# Learned estimates of DFT results for possibly hypothetical materials (not calculations)

We ran ML-DFT (r2SCAN) on ytterbium manganese gallium silicide (Yb₃MnGaSi₆) (space group C2/m, No. 12) and found that its bulk elastic modulus is 81 GPa. When the Cd-Pd compound CdPd (space group Pm-3m, No. 221) is calculated with ML-DFT-PBEsol, the bulk elastic modulus is 134 GPa. When MgCd2PI3 (space group Pm) is calculated with ML-DFT (r2SCAN), the bulk elastic modulus is 18.0 GPa. When tantalum ruthenium rhodium carbide (Ta₂Ru₃Rh₃C₃) (space group Pm-3m, No. 221) is calculated with ML-DFT (r2SCAN), the bulk elastic modulus is 318 GPa.